Estimates, from a fitted model

Inset: In$_{2}$MgO$_{23}$U$_{2}$; ML-estimated mean atomic volume = 17.09 Å³.